Learned estimates of DFT results for known or invented materials (not calculations):

[ML-r2SCAN+rVV10] MgCN2 in Cmcm, No. 63: predicted least direct gap with spin-orbit coupling = 4.41 eV
[ML-r2SCAN] Ti2TaRu3 in Cmmm, No. 65: sunlight absorbed by an opaque piece = 43.6 %
[ML-r2SCAN+rVV10, against HSE06's band edges] ordered Cd0.75Zn0.25Te in I-42m, No. 121, substitutional germanium on the tellurium site: defect's deepest level, from the nearer band edge = 0.74 eV
[ML-r2SCAN] LaCrMnSi2 in I-4m2, No. 119: colour CIELAB (L*) = 75.4